At the ML-r2SCAN+rVV10 with HSE06 band edges level, a cubic zinc sulfide (110)/tetragonal yttrium orthovanadate (100) stack shows a band offset VBM(film) − VBM(substrate) of 2.54 eV.
At the ML-r2SCAN level, Co and Fe on each other's sites in Fe2CoSn in Imm2 (charge: 0) shows a formation energy of a pair of neighbouring anti-site defects of -0.01 eV.
At the ML-r2SCAN+rVV10 level, Fr2AmBr4 in No. 139 shows a m_e* of 0.34 m0.
At the ML-r2SCAN+rVV10 level, Bi2MoO5 in P1 shows a formation energy from the elements of -1.65 eV/atom.
According to ML-r2SCAN+rVV10, CaCd2S3 in No. 12 has a compression modulus of 75 GPa.
At the ML-r2SCAN+rVV10 with HSE06 band edges level, P-3m1 La2O3(01-11) on C2/m As2Te3(100) shows a band offset VBM(film) − VBM(substrate) of -1.49 eV.
At the ML model of a learned potential level, amorphous As61Si12Sb27 shows a mass density of 4.94 g cm⁻³.
At the ML-r2SCAN+rVV10 level, the (10-10) surface of SrFe3Te3 in No. 176 shows a WF of 3.57 eV.
According to ML-r2SCAN, the (010) surface of Mg3Mo2O9 in No. 11 (from the bulk band edges) has an ionization potential of 7.76 eV.
At the ML-r2SCAN+U level, a neutral vacant O site in MgNi2O4 in No. 88 (O-rich) shows an energy of formation of 2.36 eV.
At the ML-r2SCAN level, the (101) surface of PrGaSn in No. 62 shows a r2SCAN-calculated adsorption energy E_ads for CH3 of 0.29 eV.
At the ML-PBEsol level, a neutral Rh vacancy in Rh11Ge6 in Amm2 (Rh-rich) shows an energy of formation of 0.53 eV.